Machine-learning estimates, not calculations

When TaC(100) deposited on Co₂FeSi(110) is calculated with ML-r2SCAN+rVV10, the work of separation is 3.04 J m⁻².
When β-W(100) deposited on TaSb₂(20-1) is calculated with ML-r2SCAN+rVV10, the work of separation is 3.19 J m⁻².
We ran ML-r2SCAN+rVV10 on RuAl(110) deposited on B-terminated ReB₂(0001) (rhenium diboride structure) (remark: this method has passed no lab check, and failed one on pairs that react) and found that its work of separation is 3.74 J m⁻².
We ran ML-r2SCAN+rVV10 on Pt₅Se₄(001) deposited on LaMg₃(110) and found that its work of separation is 2.43 J m⁻².
We ran ML-r2SCAN+rVV10 on Mo₃Si(110) deposited on PrMg(110) and found that its work of separation is 3.15 J m⁻².
When Cu₂ZnGeS₄(001) deposited on Ca₄Bi₂O(001) is calculated with ML-r2SCAN+rVV10, the work of separation is 0.82 J m⁻².
We ran ML-r2SCAN+rVV10 on Pm-3m Ni3Ge(110) on P63mc ZnO(10-10) (remark: this method failed a lab check: work of separation) and found that its work of separation is 2.18 J m⁻².
When Ti₃SiC₂(0001) deposited on ThNi₂(10-11) is calculated with ML-r2SCAN+rVV10, the work of separation is 3.78 J m⁻².